Surrogate-model predictions

4H-SiC in P63mc, Sc-on-C substitution as a nearest neighbour of B substituting for Si / ML-HSE06 / binding energy for E_F pinned at the valence band's top 2.63 eV